Estimates for ideal, clean interfaces

bcc Li(100) covered by cubic Cu3Au(110) by estimated r2SCAN+rVV10 -> ideal work of separation 2.5 J/m^2
Pa-3 PdSb2(100) on P4/nmm TaMoN(001) by estimated r2SCAN+rVV10 -> ideal work of separation 1.13 J/m^2
hexagonal YB2(10-10) covered by orthorhombic NiGe(101) by estimated r2SCAN+rVV10 -> ideal work of separation 4.09 J/m^2
Pa-3 MgSe2(100) on F-43m HfPdSn(100) by estimated r2SCAN+rVV10 -> ideal work of separation 1.74 J/m^2
cubic BeSe(110) covered by cubic ErSb(100) by estimated r2SCAN+rVV10 (remark: this method failed a lab check: work of separation) -> ideal work of separation 0.42 J/m^2
orthorhombic InGaN2(110) [wurtzite (10-10)] covered by orthorhombic PdF4(110) by estimated r2SCAN+rVV10 -> ideal work of separation 2.22 J/m^2
cubic SrTiO3(100) covered by orthorhombic Bi2GeO5(100) by estimated r2SCAN+rVV10 -> ideal work of separation 1.79 J/m^2
Ir(111)/C-terminated ζ-Fe2N-structured W2C(110) by estimated r2SCAN+rVV10 (remark: this method has passed no lab check, and failed one on pairs that react) -> ideal work of separation 3.84 J/m^2